Values estimated by a neural network for known or invented materials (not calculations)

Calculations on CsRbGeO$_2$Se in C2/m, No. 12 with ML-r2SCAN+rVV10 yield an estimated E$_g$ of 3.1 eV.